{"formula": "trigonal Zn₇In₄Sn", "sg": "P3̄m1", "xc": "ML-DFT (r2SCAN)", "resistivity scaling figure of merit ρλ for the best axis [×10⁻¹⁶ Ω m²]": 8}
{"formula": "monoclinic Mn₄Co₂NiWAu₄", "sg": "P2/m", "xc": "ML-DFT (r2SCAN)", "resistivity scaling figure of merit ρλ for the best axis [×10⁻¹⁶ Ω m²]": 15}